ML-HSE06 hybrid DFT gives amorphous Se0.87Ge0.08Te0.05 (remark: a learned potential made the glass) a predicted gap without tail states of 2.15 eV.
ML-r2SCAN+D3 predicts that amorphous S0.72Si0.23Sb0.05 (remark: a learned potential made the glass) has a predicted gap without tail states of 2.56 eV.
ML-r2SCAN meta-GGA gives amorphous Si96Sc4 oxide (remark: a learned potential made the glass) a predicted gap with tail states of 5.15 eV.
ML-HSE06 hybrid DFT predicts that amorphous Al68Si17La15 oxide (remark: a learned potential made the glass) has a predicted gap with tail states of 5.45 eV.